Estimates, from a fitted model

Table. ML-estimated point of fusion [K].
Tl9InO6 | 810
ZnSiSb2 | 940
Rb3Te2Br7 | 670
Sm3Co8Sn4 | 1500
RbTaAg2Se4 | 980
CsLiS [P4/nmm] | 1100
AgCu2ScS4 | 1100
K15MnSbSe4S6 | 1000
Ba4OF6 [P42/nmc] | 1600
Mn2.97Ni0.33Sn [P6_3/mmc, no. 194] | 1300
Ba2Ga | 880
Ba2NiSb | 1200
Br3Cu2K | 610
K3TbF6 | 1300
CaCu | 850
Sr8SnO2F14 | 1500
KBaBr3 | 970
Hf5Pb3 | 1900
YbBe2Cl7 | 740
ZnGa | 420
TbMn4Ag2B4 | 1600
Fe3Tl2S2 | 930
Ba3ZrFe2F16 | 1000
Sm26Co8Cd9 | 940
Y2Sn | 2200
CuC2 | 1200
KReSe4 | 870
Ge2H2O3 | 500
Sm2InAgGeS7 | 1300
P2S3 (diphosphorus trisulfide) | 580
Cs3Cr3Te11 [P21/c] | 950
Sr0.0353Ba1.7287H2.529I | 1100